Estimates for ideal, clean interfaces

With ML-predicted r2SCAN+rVV10, we obtain for the Pd (111)–ScN (001) interface (remark: this method failed its lab check) an ideal work of separation of 2.16 J m-2.